Surrogate-model predictions (not calculations).

Gd12 In1 O41 Ti11 in P2/m by ML-r²SCAN => mean linear thermal expansion at 300 K 8.4 ppm/K
Al2 Ca1 Ga2 O7 in P2₁ by ML-r²SCAN => mean linear thermal expansion at 300 K 4.6 ppm/K
AgCd2FeS4 in I-42m by ML-r²SCAN => mean linear thermal expansion at 300 K 4.3 ppm/K
Al4 Be16 Pd1 Rh3 in P3m1 by ML-r2SCAN, quasi-harmonic to first order => mean linear thermal expansion at 300 K by r2SCAN 9.1 10⁻⁶/K
Ni7 Pd3 in C2/m by ML-r2SCAN, quasi-harmonic to first order => mean linear thermal expansion at 300 K by r2SCAN 12.5 10⁻⁶/K
Mg5 N11 Zr6 in I4/mmm by ML-r²SCAN => mean linear thermal expansion at 300 K 8.4 ppm/K
CaAl2O4 in Pmc21 by ML-r2SCAN, quasi-harmonic to first order => mean linear thermal expansion at 300 K by r2SCAN 8.1 10⁻⁶/K
As2 In3 Na1 S2 in P4̄m2 by ML-r2SCAN+rVV10, quasi-harmonic to first order => mean linear thermal expansion at 300 K by r2SCAN 5.5 10⁻⁶/K